Properties predicted by machine learning for materials that may not exist (not first-principles results):

Ca-ended CaZrO3 (010)/Ru (0001) interface / ML-r2SCAN+rVV10 with HSE06 band edges / Schottky barrier height for electrons 2.07 eV
AlPO4 (10−12)/CuPd (110) interface / ML-r2SCAN+rVV10 with HSE06 band edges / Schottky barrier height for electrons 3.23 eV
Cu3Au(111) on YPO4(100) (zircon structure) / ML-r2SCAN+rVV10 with HSE06 band edges / Schottky barrier height for electrons 3.78 eV
zinc blende-type SiC (110)/Re (0001) interface / ML-r2SCAN+rVV10 with HSE06 band edges / Schottky barrier height for electrons 0.61 eV
ZrO2-ended BaZrO3 (001)/Fe (110) interface / ML-r2SCAN+rVV10 with HSE06 band edges / Schottky barrier height for electrons 1.34 eV
Pb(111) on TiO2(001) (anatase structure) / ML-r2SCAN+rVV10 with HSE06 band edges / Schottky barrier height for electrons 0.08 eV
SrF2 (111)/V (110) interface / ML-r2SCAN+rVV10 with HSE06 band edges / Schottky barrier height for electrons 2.35 eV
YPO4 (100)/Pt3Sn (111) interface / ML-r2SCAN+rVV10 with HSE06 band edges / Schottky barrier height for electrons 4.22 eV
B2O3 (01−11)/Pd (111) interface / ML-r2SCAN+rVV10 with HSE06 band edges / Schottky barrier height for electrons 3.77 eV
Li3PO4 (010)/Ag (001) interface / ML-r2SCAN+rVV10 with HSE06 band edges / Schottky barrier height for electrons 4.30 eV
V(110) on KCl(110) (rock salt structure) / ML-r2SCAN+rVV10 with HSE06 band edges / Schottky barrier height for electrons 1.32 eV
Ca-ended CaZrO3 (010)/Nb (110) interface / ML-r2SCAN+rVV10 with HSE06 band edges / Schottky barrier height for electrons 1.01 eV
La2SiO5 (100)/AgMg (110) interface / ML-r2SCAN+rVV10 with HSE06 band edges / Schottky barrier height for electrons 1.92 eV
α-cristobalite-type SiO2 (001)/Na (110) interface / ML-r2SCAN+rVV10 with HSE06 band edges / Schottky barrier height for electrons 2.27 eV
RuAl(110) on GeO2(110) (rutile structure) / ML-r2SCAN+rVV10 with HSE06 band edges / Schottky barrier height for electrons 0.80 eV
MgF2 (110)/Ta (110) interface / ML-r2SCAN+rVV10 with HSE06 band edges / Schottky barrier height for electrons 2.64 eV